Estimated by a model fitted to DFT

| Formula | Method | Remark | Work of separation per unit area [J/m2] |
|---|---|---|---|
| P63/mmc Ti(0001) on I-42d CuInTe2(001) | ML-predicted r2SCAN+rVV10 | this method failed a lab check: work of separation | 2.46 |
| Ta₄N₅(001) [I4/m]/Pt(100) [Fm3̄m] stack | ML-predicted r2SCAN+rVV10 | - | 3.54 |